crystal  space group  system  method  remark  (+1/0) thermodynamic transition level above the valence band edge [eV]
Cu2ZnSiSe4  Pmn2_1  Sc_Zn  ML-r2SCAN with HSE06 band edges  further charges may be stable  1.4
MgAs4  P4_12_12  Se_As  ML-HSE06 hybrid DFT  further charges may be stable  1.1
La2Se3  R-3m  La_i  ML-r2SCAN+rVV10 with HSE06 band edges  further charges may be stable  2.5
Sr2OSe  P6_3mc  S_O  ML-HSE06 hybrid DFT  further charges may be stable  0.3
Cd3BeSe4  P-43m  In_Cd  ML-r2SCAN+rVV10 with HSE06 band edges  further charges may be stable  2.1
Ca7Hf(BiO3)6  R-3  Bi vacancy  ML-HSE06 hybrid DFT  further charges may be stable  0.9
Cu2ZnSnS4  I-42m  Al_Zn  ML-HSE06 hybrid DFT  further charges may be stable  1.1
MgTiO3  R-3  O_i  ML-r2SCAN with HSE06 band edges  further charges may be stable  1.4
BiSnSbO6  P-31c  N_Sn  ML-r2SCAN with HSE06 band edges  further charges may be stable  0.9
SrIn2Se4  I222  v_Se  ML-r2SCAN+rVV10 with HSE06 band edges  further charges may be stable  1.0
CaSnO3  I4/mcm  Sn_i  ML-DD-RSH-CAM  further charges may be stable  5.2
LiPrO2  P2_1/c  Nb_Li  ML-DD-RSH-CAM  further charges may be stable; 4f levels left out  4.9